compound; space group; system; functional; remark; result
Cs2MgF4; I4/mmm, no. 139; (0 0 1) surface; ML-r²SCAN+U+rVV10; -; IP 6.00 eV
Fe2Ni9Au; P4/mmm; (001) surface; ML-r2SCAN meta-GGA; -; electron work function 4.75 eV
Sr4Y2Se; I-42d, no. 122; neutral V_Se center, Se-rich; ML-r²SCAN+rVV10; -; ΔEf 4.71 eV
ZnP3Br2; I-42d; -; ML-r²SCAN+D4; -; estimated electronic band gap 2.44 eV
amorphous barium boron lead oxide (Ba0.9B0.07Pb0.03O1.035); -; -; ML-r²SCAN+rVV10; a learned potential made the glass; formation energy per atom -2.74 eV per atom
MgZr2F10; P4/mmm, no. 123; pair of F_Mg and Mg_F antisite defects, charge: 0; ML-r2SCAN meta-GGA; -; defect formation energy E_form of a closely spaced antisite pair 4.68 eV
GeTe8Se7O32; P1; -; ML-r²SCANh; -; estimated electronic band gap 4.30 eV
amorphous Zn37Si34W21In8 oxide; -; -; ML-r²SCAN+rVV10; a learned potential made the glass; modulus of elasticity 60 GPa
Y4ScAg; P4/mmm, no. 123; -; ML-r2SCAN meta-GGA; -; unscreened plasma frequency 2.53 eV
Cu3Pb; Pmmn, no. 59; -; ML-r2SCAN meta-GGA; -; unscreened plasma frequency 6.16 eV
hafnium metal (Hf); P6_3/mmc, no. 194; dilute Mn impurity; ML-r2SCAN meta-GGA; -; dissolution energy from the elemental solute 0.42 eV
MgAlRu2; C222, no. 21; -; ML-r2SCAN meta-GGA; -; unscreened plasma frequency 4.69 eV